Surrogate-model predictions (not calculations).

ML-revTPSS gives Nb2 Si1 V3 [P6_3/mmc] a net moment of 0.000 μB per atom.

ML-r2SCAN+rVV10 predicts that Cu1 Ho2 Rb1 Se4 [Cmcm] has a longitudinal sound speed of 3.81 km/s.

ML-DFT-r2SCAN predicts that Al1 Au4 Zr5 [P4/mmm] has an interband ε2 (1 eV) of 33.9.

ML-DFT-r2SCAN predicts that Ca5V2O10 [P21/c] has a net moment of 0.000 μB per atom.

ML-DFT-r2SCAN gives Y2RhAgAl4 [P-1] a Debye temperature of 391 K.

ML-DFT-r2SCAN predicts that Al1 O8 Tl1 V2 [P-3m1] has an estimated least direct gap slope with log volume of -3.11 eV.

ML-r2SCAN+rVV10 gives C2 Ca6 P1 [C2/m] an interband ε2 (2 eV) of 5.57.

ML-r2SCAN+U predicts that B4 Ca1 Co3 O12 [R32] has a highest plasma frequency of 0.92 eV.